Predictions of a model fitted to DFT for known or invented materials (not calculations):

orthorhombic Sc2Co3Si4 in Cmce, no. 64
functional: ML-r2SCAN
electronic density of states at the Fermi level N(EF): 0.473 per eV per atom

tetragonal Pd2VO6 in P4_2/mnm, no. 136
functional: ML-r2SCAN
electronic density of states at the Fermi level N(EF): 0.196 per eV per atom

rhombohedral Mg10Zn3Co15Bi2 in R-3m, no. 166
functional: ML-r2SCAN
electronic density of states at the Fermi level N(EF): 0.543 per eV per atom

tetragonal La3Sc2Ag3 in P4/ncc, no. 130
functional: ML-r2SCAN
electronic density of states at the Fermi level N(EF): 0.97 per eV per atom

orthorhombic SrGd3Os4O14 in Pmmm, no. 47
functional: ML-r2SCAN
electronic density of states at the Fermi level N(EF): 0.242 per eV per atom

hexagonal Y3IrPt2Al3 in P-62m, no. 189
functional: ML-r2SCAN
electronic density of states at the Fermi level N(EF): 0.674 per eV per atom

trigonal Y2Ge2Te9As5 in P-31m, no. 162
functional: ML-r²SCAN+rVV10
electronic density of states at the Fermi level N(EF): 0.284 per eV per atom

tetragonal Ca2Pd4GaAs3 in P-4m2, no. 115
functional: ML-r2SCAN
electronic density of states at the Fermi level N(EF): 0.536 per eV per atom

rhombohedral Mg2Cu5Zn12 in R-3m, no. 166
functional: ML-r2SCAN
electronic density of states at the Fermi level N(EF): 0.217 per eV per atom

FeCo2Ti8 in Immm
functional: ML-r2SCAN
electronic density of states at the Fermi level N(EF): 0.637 per eV per atom

orthorhombic CoNiAg2 in Cmcm, no. 63
functional: ML-r2SCAN
electronic density of states at the Fermi level N(EF): 0.550 per eV per atom

hexagonal Zn3Ni3Pd2Cu in P-62m, no. 189
functional: ML-r2SCAN
electronic density of states at the Fermi level N(EF): 0.474 per eV per atom